# Neural-network predictions for known or invented materials

Task: estimate the ML-r²SCAN+rVV10 result for MnS₃ (P2₁/c, no. 14).
Answer: cohesive energy with SOC 3.61 eV atom⁻¹

Q: What does ML-DFT (r2SCAN) give for Sc₂Hf₃F₄ (P2₁/c, no. 14)?
A: The cohesive energy with SOC is 5.77 eV atom⁻¹.